All values below are estimates from a machine-learned model of what the named method would give, not calculations or measurements. Some random noise has been added.

The short answer is that the estimated r2SCAN segregation energy per dopant atom for F at an interstitial site at the interface of TiPt3 (relaxed from COD 1539263) on Ge(001) (remark: an idealized interface) is -0.1 eV.
The pair stabilization energy (energy saved by combining two neutral defects into a neutral complex) that estimated HSE06 assigns to cuprite Cu2O containing a vacant O site and the Br-on-O substitution as nearest neighbours is about 0.74 eV.
Modelling the TiN(001)/FeB-type HfSi(111) junction incorporating O at an areal density of 9.3 nm^-2 (remark: not checked against measurements) with estimated r2SCAN, one finds that the film-substrate work of separation (including relaxation, with the impurity remaining on the surface where it is more stable) is 0.6 J/m2.
Estimated r2SCAN predicts the relaxed interfacial work of separation for the Ir(111)-on-ReB2(10-10) (rhenium diboride structure) interface carrying B at 0.57 monolayer coverage (remark: not checked against measurements) to be 3.9 J/m2.
Estimated r2SCAN interface segregation energy (referenced to the dopant inside the semiconductor, negative if the best interface site attracts it) for Mo at an interstitial site at the interface of Ge(111) with an overlayer of Os (remark: an idealized interface): about -2.09 eV.
When a film of Re(0001) on tugarinovite-type MoO2(-101) with an amount of B equivalent to 0.23 ML at the interface (remark: not checked against measurements) is treated with estimated r2SCAN, the impurity-modified work of separation is 2.0 J/m².
Property: defect binding energy (pair and separate parts all uncharged, positive means bound); system: a defect pair in monolayer WS2 with a single Cr atom replacing W next to a single W vacancy; estimated HSE06 value: 0.1 eV.
Entry for substitutional Bi at the Pd/Si(001) interface (remark: an idealized interface): estimated r2SCAN dopant segregation energy (positive if the dopant prefers the semiconductor interior to every interface site) = -1.5 eV.
The short answer is that the estimated r2SCAN best-site segregation energy for the Tm/SiGe(110) heterointerface hosting a single vanadium interstitial (remark: an idealized interface) is -1.2 eV.
Q: What is the estimated HSE06 neutral binding energy (referenced to the two isolated neutral defects, positive if pairing is favoured) for the Mn interstitial and the Cr_i defect in adjacent positions in the θ-Al2O3 lattice? A: 2.45 eV.
Entry for NiAl(110) on Mn5Si3-type Ti5Si3(10-10) with N impurities at 6.6e14 cm⁻² where the two meet (remark: this method has passed no lab check, and failed one on pairs that react): estimated r2SCAN+rVV10 relaxed work of separation = 3.0 J/m².
In this work, the energy of segregation (dopant at the optimal interface site minus dopant in the semiconductor) for Se on a host lattice site placed at the CaAl2-on-Si(111) interface (remark: an idealized interface) at the estimated r2SCAN level is -1.72 eV.
For P at a site normally held by Si at the plane of contact between Sr and Si(111) (remark: an idealized interface), the estimated r2SCAN interfacial segregation energy (energy at the preferred interface site, taking the semiconductor interior as zero) is -1.6 eV.
Estimated HSE06 puts the defect-pair binding energy (all species neutral, positive for attraction) for a single Ru atom replacing Sr and the Mn_i defect in adjacent positions in the SrTiO3 lattice at 3.28 eV.
